Estimated by a model fitted to DFT

* monoclinic HfO2, one Ta atom in place of a host Hf atom and the Be interstitial side by side: ML-HSE06 binding energy evaluated at mid-gap -0.35 eV
* 4H-SiC, first-neighbour pair formed by a single O atom replacing C and As on the C sublattice: estimated HSE06 association energy for As_C(+1) + O_C(0) → As_C–O_C(+1) 1.06 eV